Estimated by a model fitted to DFT

- zinc-blende GaAs, P on the Ga site paired with a Ga vacancy: ML-estimated HSE06 (remark: shallow levels aren't counted) ε(0/-1) above the valence band maximum 0.28 eV
- germanium, mobile interstitial Ga in charge state +3: surrogate HSE06 hopping barrier for long-range diffusion 0.73 eV
- wurtzite AlN, Nb on Al's site next to interstitial Cr: ML-predicted HSE06 (remark: shallow levels aren't counted) energy of the 0/-1 transition above the valence band top 4.98 eV
- zinc-blende ZnSe (F-43m), nearest-neighbor pair of W substituting for Zn and Si on the Zn site: ML-estimated HSE06 binding energy associated with Si_Zn(0) + W_Zn(0) → Si_Zn–W_Zn(0) 0.55 eV
- HfSiO4 (I41/amd), K substituting for Si next to a vacancy on the O site: ML-estimated HSE06 binding energy (attraction positive) for K_Si(-1) + v_O(+2) → K_Si–v_O(+1) 4.5 eV
- diamond, nearest-neighbor pair of a Li_i interstitial and Re in place of one C atom: ML-estimated HSE06 (remark: shallow levels aren't counted) transition level above valence band (+3/+2) 0.94 eV
- crystalline InGaZnO4, with Ga and Zn ordered in rows, nearest-neighbour configuration of substitutional Sn on the In site and Na at a site normally held by Ga: estimated HSE06 (remark: shallow levels aren't counted) (+1/0) level measured from the valence band maximum 0.49 eV
- zinc-blende InP, substitutional Be on the In sublattice next to substitutional C on the P sublattice: ML-HSE06 neutral binding energy -0.19 eV
- LaAlO3 (R-3c), interstitial Pt atom in charge state 0, rhombohedral: ML-HSE06 migration barrier 1.47 eV
- bixbyite In2O3, interstitial Co next to interstitial In: ML-estimated HSE06 binding energy (positive if they attract) (Co_i(+1) + In_i(+1) + 2 e⁻ → Co_i–In_i(0)) 0.19 eV
- wurtzite GaN (P63mc), substitutional C on the Ga sublattice next to Ca replacing a Ga atom: surrogate HSE06 association energy for C_Ga(+1) + Ca_Ga(0) → C_Ga–Ca_Ga(+1) 1.52 eV
- CaF2 (Fm-3m), Nb on Ca moving with a neighbouring V_Ca [-2], fluorite-type: ML-r2SCAN migration barrier 2.39 eV
- Si, complex formed by Ge on a lattice site and the vanadium interstitial: surrogate HSE (remark: shallow levels aren't counted) (+1/0) level relative to the valence band maximum 1.01 eV
- bulk 2H-MoS2, B_Mo-Li_Mo complex: estimated HSE06 association energy for B_Mo(-1) + Li_Mo(0) → B_Mo–Li_Mo(-1) 1.28 eV
- SiC, Ti(C) diffusing via V(C) in the -1 charge state, 4H: surrogate r2SCAN migration barrier 4.8 eV
- monoclinic ZrO2, substitutional S on the O site with Ca at a site normally held by Zr as its nearest neighbour: surrogate HSE06 (remark: shallow levels aren't counted) thermodynamic 0/-2 level above the valence band 2.51 eV
- HfO2 (P21/c), Fe on interstitial sites with charge +1, monoclinic: surrogate HSE06 migration enthalpy 2.93 eV
- ZnTe, I_Te-V_Te pair carrying total charge +1, zinc-blende: ML-estimated r2SCAN hopping barrier for long-range diffusion 2 eV
- corundum (Al2O3), Zr on Al's site next to interstitial Cu: surrogate HSE06 (remark: shallow levels aren't counted) 0/-1 charge-state transition energy above the VBM 7.24 eV
- Si2N2O (Cmc21), nickel interstitial adjacent to a vanadium interstitial: ML-predicted HSE06 (remark: shallow levels aren't counted) charge-state transition level (+3/+2) referenced to the VBM 1.09 eV
- Ga2O3 (C2/m), Nb migration by the vacancy mechanism, β-phase, on Ga's site, paired with a vacancy of Ga, charge -3: estimated r2SCAN migration energy 2.44 eV
- wurtzite BeO, vacancy-assisted Sb on Be sites (with V_Be), q = +1: surrogate r2SCAN migration barrier 2.87 eV
- zinc-blende ZnS, Ge in interstitial configuration in the 0 charge state: ML-predicted r2SCAN activation energy for migration 0.78 eV
- rutile GeO2 (P42/mnm), Ta on Ge's site next to interstitial Ni: ML-estimated HSE06 binding energy (positive if they attract) (Ta_Ge(+1) + Ni_i(+2) → Ta_Ge–Ni_i(+3)) -0.77 eV
- Sc2O3 (Ia-3), Ge(i)(+2), bixbyite: estimated r2SCAN migration barrier 1.69 eV
- BN, Pd_int in charge state 0, zinc-blende: ML-estimated HSE06 migration barrier 1.28 eV
- rutile TiO2, P on the Ti site next to Ta on the Ti site: estimated HSE06 (remark: shallow levels aren't counted) 0/-1 charge-state transition energy above the VBM 3.23 eV
- rock-salt MgO, Ti-on-Mg substitution and Cl at an interstitial site on neighbouring sites: surrogate HSE06 binding energy (positive if they attract) (Ti_Mg(+1) + Cl_i(+1) → Ti_Mg–Cl_i(+2)) 0.36 eV